Machine-learning estimates, not calculations

Calculations on Zr interstitial [0] in CdTe in F-43m (zinc-blende) with ML-estimated r2SCAN yield an energy barrier for diffusion (excluding formation) of 1.09 eV.